# ML estimates for known or invented materials (not simulated directly)

Calculations on Im-3m Cs(110)/I4/mmm SrGa<sub>4</sub>(101) with ML-r²SCAN+rVV10 (remark: this method failed a lab check) yield a work of separation of 0.8 J/m².